Rb2LiLa3Mg3TlI21 (P3) / ML-r²SCAN+rVV10 shifted to the HSE06 gap / n(E ⊥ c) at 589 nm: 2.37
NaGeCeCl6 (P-31c) / ML-r²SCAN+U shifted to the HSE06 gap / n(E ⊥ c) at 589 nm: 1.77
LaGeBO5 (P31) / ML-r²SCAN shifted to the HSE06 gap / n(E ⊥ c) at 589 nm: 1.83
NaMg2InS4 (I-42m) / ML-r²SCAN+rVV10 shifted to the HSE06 gap / n(E ⊥ c) at 589 nm: 2.12
ordered Rb0.5Li0.5I (P4/nmm) / ML-r²SCAN+rVV10 shifted to the HSE06 gap / n(E ⊥ c) at 589 nm: 1.86
LiCaNpO4 (I4mm) / ML-r²SCAN shifted to the HSE06 gap / n(E ⊥ c) at 589 nm: 2.01
NaYS2 (R-3m) / ML-r²SCAN shifted to the HSE06 gap / n(E ⊥ c) at 589 nm: 2.33
Ga2CS (I-4) / ML-r²SCAN shifted to the HSE06 gap / n(E ⊥ c) at 589 nm: 2.82